A fitted model's guesses for possibly hypothetical materials (not first-principles results)

[ML-r2SCAN] Cs3NbO4 (space group C2/c), neutral V_Nb defect, Nb-rich regime: unrelaxed formation energy = 18.5 eV
[ML-r2SCAN] CaYSi2Te6 (space group R3), neutral V_Si defect, Si-rich regime: unrelaxed formation energy = 2.50 eV
[ML-r2SCAN+rVV10] ZnMoTeO6 (space group P21212), neutral V_Te defect, Te-rich regime: unrelaxed formation energy = 10.0 eV
[ML-r2SCAN] ZnAl2As2Te (space group Cc), neutral Al vacancy, Al-rich: unrelaxed formation energy = 4.41 eV
[ML-r2SCAN] pyrite-type copper ditelluride, neutral V_Cu defect, Cu-rich regime: unrelaxed formation energy = 0.58 eV
[ML-r2SCAN+rVV10] Ba3C9O16 (space group Pm-3m), neutral V_O defect, O-rich regime: unrelaxed formation energy = 4.96 eV
[ML-r2SCAN] HfCrB4 (space group Pbam), neutral Cr vacancy, Cr-rich: unrelaxed formation energy = 2.48 eV
[ML-r2SCAN] VFeP (space group P-62m), neutral Vac_P defect, P-rich regime: unrelaxed formation energy = 4.01 eV